Rough figures, taken from calculations and perturbed at random

Calculations on Ag migration by the interstitial mechanism in GaN [P63mc] (wurtzite, charge +1) with approximate DFT-r2SCAN yield a migration energy in the (0 0 1) plane of 0.45 eV.